Surrogate-model predictions for possibly hypothetical materials.

We ran ML-r2SCAN+rVV10 on C17H14O3 [Cmc2_1, #36] and found that its predicted electronic band gap is 2.95 eV. When GeS monolayer in contact with TiN(110) is calculated with ML-r2SCAN+rVV10, the unrelaxed separation energy per unit area is 3.38 J/m2. When Sr3WO6(10-1) surface [P2_1/c, #14] (from the bulk band edges) is calculated with ML-r²SCAN, the ionization potential (IP) is 5.95 eV. When Si0.125Ge0.875/Hg0.1875Zn0.5625Mg0.25S on AlAs0.875Sb0.125(001) is calculated with ML-HSE06 + SOC (remark: this method failed a lab check), the conduction-band edge of Hg0.1875Zn0.5625Mg0.25S above that of Si0.125Ge0.875 is -0.13 eV.